Surrogate-model predictions

## monoclinic hafnium(IV) oxide [P21/c, no. 14], calcium dopant on a hafnium site next to the chromium interstitial
estimated hybrid DFT (HSE06) results
pair binding energy (energy released on pairing) for Ca_Hf′′ + Cr_i••• ⇌ (Ca_Hf-Cr_i)•: 2.05 eV